{"compound": "amorphous Hf12S59Te29", "method": "ML-r2SCAN", "remark": "a learned potential made the glass", "zero-frequency dielectric constant": 17.2}
{"compound": "a-(BaO)0.431(MgO)0.254(SnO2)0.21(Al2O3)0.105", "method": "ML-r2SCAN", "remark": "a learned potential made the glass", "zero-frequency dielectric constant": 12.7}